* perovskite GdInO₃: ML-r2SCAN meta-GGA mean linear CTE at 300 K 8.4 ppm/K
* SrGa₂O₂ (No. 141): ML-r2SCAN meta-GGA mean linear CTE at 300 K 13.4 ppm/K
* Pm₂AgHg (No. 225): ML-r2SCAN meta-GGA mean linear CTE at 300 K 14.9 ppm/K
* LaYTiO₅ (No. 14): ML-r2SCAN, quasi-harmonic to first order α_V/3 at 300 K (r2SCAN) 7.8 ppm/K
* Ca₄Hf₅ScN₇ (No. 8): ML-r2SCAN, quasi-harmonic to first order α_V/3 at 300 K (r2SCAN) 7.4 ppm/K
* Ca2Th5Al2Te4Os (P4/m): ML-r2SCAN, quasi-harmonic to first order α_V/3 at 300 K (r2SCAN) 10.2 ppm/K
* MnSi (No. 198): ML-r2SCAN meta-GGA mean linear CTE at 300 K 9.8 ppm/K
* V3Co6Sn6Ge7 (P1): ML-r2SCAN, quasi-harmonic to first order α_V/3 at 300 K (r2SCAN) 11.3 ppm/K
* KSrMg (P3m1): ML-r2SCAN, quasi-harmonic to first order α_V/3 at 300 K (r2SCAN) 27.3 ppm/K
* Ca7ZnIn16O32 (P-43m): ML-r2SCAN meta-GGA mean linear CTE at 300 K 6.3 ppm/K
* EuGeO₃ (No. 33): ML-r2SCAN+U mean linear CTE at 300 K 10.0 ppm/K
* La₅Ge₂Te₂ (No. 64): ML-r2SCAN+rVV10, quasi-harmonic to first order α_V/3 at 300 K (r2SCAN) 12.4 ppm/K
* FeSi₄Al (No. 12): ML-r2SCAN, quasi-harmonic to first order α_V/3 at 300 K (r2SCAN) 7.4 ppm/K
* Ta₃V₂WIn (No. 227): ML-r2SCAN, quasi-harmonic to first order α_V/3 at 300 K (r2SCAN) 6.6 ppm/K
* Cs₂SnGePAu₃ (No. 7): ML-r2SCAN meta-GGA mean linear CTE at 300 K 20.3 ppm/K
* V₃Fe₅Zn₂ (No. 139): ML-r2SCAN meta-GGA mean linear CTE at 300 K 11.2 ppm/K
* NaCrTiO₄ (No. 11): ML-r2SCAN, quasi-harmonic to first order α_V/3 at 300 K (r2SCAN) 11.5 ppm/K
* ZrTiN₂ (No. 123): ML-r2SCAN meta-GGA mean linear CTE at 300 K 8.2 ppm/K
* VRu (No. 51): ML-r2SCAN, quasi-harmonic to first order α_V/3 at 300 K (r2SCAN) 7.4 ppm/K
* MgTa₂CuO₇ (No. 74): ML-r2SCAN, quasi-harmonic to first order α_V/3 at 300 K (r2SCAN) 6.5 ppm/K
* Sr2Ge (Fm-3m): ML-r2SCAN meta-GGA mean linear CTE at 300 K 14.1 ppm/K
* Mg2CuGa (Cmcm): ML-r2SCAN, quasi-harmonic to first order α_V/3 at 300 K (r2SCAN) 19.4 ppm/K
* FeGe₂Br₆ (No. 205): ML-r2SCAN, quasi-harmonic to first order α_V/3 at 300 K (r2SCAN) 29.7 ppm/K
* Nb₂C (No. 227): ML-r2SCAN meta-GGA mean linear CTE at 300 K 3.9 ppm/K